Surrogate-model predictions

crystal	symmetry	system	functional	result
HfO2	Pca21	C on Hf's site next to Si on Hf's site	ML-predicted HSE06	binding energy of the complex (positive = bound) for C_{Hf}⁺¹ + Si_{Hf}⁰ ⇌ (C_{Hf}–Si_{Hf})⁺¹ 1.33 eV
monoclinic zirconium dioxide	-	substitutional Cl on the O site complexed with substitutional P on the O site	ML-predicted HSE06	binding energy of the complex (positive = bound) for neutral defects 3.05 eV